Surrogate-model predictions for materials that may not exist (not calculations)

| Crystal | Symmetry | System | Method | Remark | Formation energy with Fermi level at valence band top (charge +1) [eV] |
|---|---|---|---|---|---|
| tetragonal Sr2Ge7O16 | P-4b2 | O interstitial (O_i), in the growth that favours it most | ML-r²SCAN with HSE06 band edges | further charges may be stable | 1.2 |